Machine-learning estimates, not calculations

Within ML-estimated r²SCAN+rVV10, tetragonal FePt(001)/trigonal Pr<sub>2</sub>O<sub>2</sub>S(01-11) (remark: this method failed a lab check: work of separation) is found to have an interface separation energy of 1.9 J/m2. Within ML-estimated r²SCAN+rVV10, fcc Al(100)/cubic RhSi(100) is found to have an interface separation energy of 2.5 J/m2.